Formula; Space group; System; Theory; Median relaxation time τ of the heat carriers [ps]
GaMg2AgSe4; I-42m; T = 300 K; ML-r2SCAN; 25.4